Surrogate-model predictions

Within ML-HSE06, the first-neighbour pair formed by Sn on the Hf sublattice and an interstitial N atom in baddeleyite-type HfO2 is found to have a binding energy for Sn_Hf(0) + N_i(-1) → Sn_Hf–N_i(-1) of 0.22 eV.